Surrogate-model predictions

ML-estimated HSE06 gives Te on O's site next to interstitial K in monoclinic HfO2 (remark: shallow levels aren't counted) a (+5/+3) level measured from the valence band maximum of 1.1 eV.